Rough figures, taken from calculations and perturbed at random

cubic scandium(III) oxide, F substitutional on O | approximate HSE06 hybrid DFT | acceptor level (0/1-) above E_v: 5.56 eV
c-silicon, substitutional Pt complexed with substitutional S | approximate HSE06 hybrid DFT | donor level (1+/0) above E_v: 0.6 eV
monoclinic hafnium dioxide, Al substitutional on Hf complexed with a S substitutional on O | approximate HSE06 hybrid DFT (remark: Al_Hf–S_O(+7) has rearranged away from the named sites; the host may rearrange around Al_Hf–S_O(+7); Al_Hf–S_O(+7) may not be converged; the host may rearrange around Al_Hf–S_O(+5); Al_Hf–S_O(+5) may not be converged; a level of Al_Hf–S_O may be missing) | transition level (7+/5+) above E_v: 0.92 eV
wurtzite AlN [P63mc], Hf on Al's site next to O on N's site | approximate HSE06 hybrid DFT | donor level (1+/0) above E_v: 3.84 eV
4H-silicon carbide [P6₃mc, No. 186], B substitutional on Si complexed with a vanadium substitutional on Si | approximate HSE06 hybrid DFT | double acceptor level (1-/2-) above E_v: 2.36 eV
α-aluminium oxide, Mg substitutional on Al complexed with an Y substitutional on Al | approximate HSE06 hybrid DFT | donor level (1+/0) above E_v: 0.42 eV
magnesia (MgO) [Fm3̄m, No. 225], B substitutional on Mg | approximate HSE06 hybrid DFT (remark: some electrons of B_Mg(-2) may be the host's own) | double acceptor level (1-/2-) above E_v: 6.15 eV
monoclinic zirconium oxide, Cl substitutional on O complexed with a Si substitutional on Zr | approximate HSE06 hybrid DFT | transition level (1+/1-) above E_v: 5.2 eV
wurtzite zinc(II) oxide [P6₃mc, No. 186], Li substitutional on Zn complexed with a S substitutional on O | approximate HSE06 hybrid DFT | transition level (1+/1-) above E_v: 1.16 eV
α-gallium(III) nitride, C substitutional on Ga complexed with a Sc substitutional on Ga | approximate HSE06 hybrid DFT | donor level (1+/0) above E_v: 3.33 eV
HZO (HfZrO₄) [Pc, No. 7], W substitutional on Hf complexed with a Zr vacancy, ordered alloy | approximate HSE06 hybrid DFT (remark: some electrons of W_Hf–v_Zr(-7) may be the host's own; W_Hf–v_Zr(-7) may not be converged; a level of W_Hf–v_Zr may be missing) | transition level (4-/7-) above E_v: 5 eV
beta-gallia, Ca substitutional on Ga complexed with an O vacancy | approximate HSE06 hybrid DFT | triple donor level (3+/2+) above E_v: 0.14 eV
quartz (silicon dioxide) [P3₂21, No. 154], Al substitutional on Si complexed with a C substitutional on O | approximate HSE06 hybrid DFT (remark: Al_Si–C_O(0) has rearranged away from the named sites) | donor level (1+/0) above E_v: 3.48 eV
carbon (C) [Fd3̄m, No. 227], substitutional O complexed with substitutional O | approximate HSE06 hybrid DFT | double acceptor level (1-/2-) above E_v: 4.94 eV
bixbyite indium sesquioxide, Ga substitutional on In complexed with a N substitutional on O | approximate HSE06 hybrid DFT | donor level (1+/0) above E_v: 1.48 eV
hexagonal La2O3 [P-3m1], Hf on La's site next to interstitial H | approximate HSE06 hybrid DFT (remark: a level of Hf_La–H_i(-1) may be missing) | acceptor level (0/1-) above E_v: 5.5 eV
C-type yttrium(III) oxide, Si substitutional on Y complexed with an Y vacancy | approximate HSE06 hybrid DFT (remark: Si_Y–v_Y(+2) can rearrange into a lower defect; the host may rearrange around Si_Y–v_Y(+2); a lower state of Si_Y–v_Y(+2) may be missing; the host may rearrange around Si_Y–v_Y(+1)) | double donor level (2+/1+) above E_v: 0.63 eV